Machine-learning estimates for real and hypothetical materials (not calculations)

## Ba3SrNp2O9 (space group P63/m), (0001) slab
ML-DFT (r2SCAN) results
ionization energy: 2.21 eV